Crystal  Symmetry  Theory  Energy of formation [eV per atom]
V3Ir5  Pbam  ML-DFT-r2SCAN  -0.54
SiNiTe  P3m1  ML-r2SCAN+rVV10  -0.18